Estimated by a model fitted to DFT

3C-SiC in F-43m, diffusion of C-site N via C vacancies, q = -1 / ML-predicted r2SCAN meta-GGA / migration barrier: 3.83 eV
zircon-type HfSiO4 in I41/amd, Sb diffusing interstitially, q = +5 / ML-r2SCAN meta-GGA / migration barrier: 1.8 eV